Estimates, from a fitted model

# ML-estimated band gap [electronvolts]; ML-estimated shear modulus [GPa]; ML-estimated melting point [K]
In0.9Dy0.1CrO3 | 2.7 100 2135
Nb2Na3Se11As | 1.5 12 859
LuOBr0.8Cl0.2 | 5.6 29 1744
SrHg2Sb2 | 0.13 15 878
Gd0.99Pr0.01H3O3 | 5.7 32 959
Li0.9Ag0.1LaSiS4 | 3.5 24 1344
Ge0.3Pb0.7Se0.9S0.1 | 0.60 18 980
Imm2 Cs2Al2As2O3.5S3.5 | 3.5 13 979